# Approximate values from a learned model for real and hypothetical materials (not simulated directly)

Q: What does ML-r²SCAN give for Zn–Sn–Hf–O glass (20.5 at.% Zn, 14.9 at.% Sn, 4.8 at.% Hf and 59.8 at.% O) (remark: a learned potential made the glass)?
A: The static relative permittivity is 15.3.

Q: What does ML-r²SCAN+rVV10 give for BL P₂NbTe₂ (remark: this method failed a lab check)?
A: The reversible work of separation per unit interface area is 0.336 J m⁻².